Estimates, from a fitted model

# ML-estimated band gap [electron volts]; ML-estimated total thermal conductivity [W/(m K)]; ML-estimated formation enthalpy [eV/atom]; ML-estimated average volume per atom [Å³]
Ba3La0.92Ce0.08YS6 | 2.76, 0.9, -2.4, 28.0
Yb0.3Er0.7C4NO9 | 3.65, 3.0, -1.7, 15.24
Tb4AlSbS9 (Aea2) | 2.30, 0.76, -1.8, 21.9
Cd0.89Zn0.11O (cadmium zinc oxide) | 2.59, 4.3, -1.4, 12.84
Cd0.38Zn0.62S (cadmium zinc sulfide) | 3.01, 5.0, -0.9, 21.7
Cs3LaCo2I6Br6 | 2.06, 0.41, -1.3, 39.2
TlCr4.7As0.3S8 | 1.04, 1.6, -0.8, 18.49
SrHfGa2Se6 | 2.00, 0.67, -1.3, 25.9
Rb3Nb2GeSe11 | 1.48, 0.67, -0.9, 29.4
SrHgGeS4 | 3.01, 0.76, -1.0, 24.6
RbSb(PSe3)2 | 2.12, 0.69, -0.45, 28.3
MgGeAg2S4 | 2.73, 0.66, -0.66, 22.1
HgTeMoO7 | 3.04, 1.6, -1.3, 13.61
BaFeAlO4 (barium iron aluminum oxide) | 3.28, 3.3, -2.8, 15.26
PdNbNO2 | 1.41, 9, -1.4, 11.62
NaMg2Cu3Se5 (sodium magnesium copper selenide) | 1.06, 1.0, -0.8, 20.4
YSBiSeO | 0.60, 1.3, -1.8, 21.9
Sr0.93Ba0.07TiO3 (strontium barium titanium oxide) | 3.26, 7.2, -3.5, 11.99
Nd8Dy2Si4S7O16 | 3.38, 1.9, -3.2, 15.81
Ru0.92Rh0.08S1.95 | 1.28, 15, -0.68, 14.69
Ba7Ta2V2W2O23 | 3.18, 1.3, -3.0, 15.24
InAs1.7Sb0.3H7CNO8 | 4.24, 1.1, -1.1, 10.81
Cs2Zn2S3 (cesium zinc sulfide) | 3.96, 0.9, -1.3, 28.3
Lu0.6Ho0.4VO4 (lutetium holmium vanadium oxide) | 3.66, 6.5, -3.1, 13.06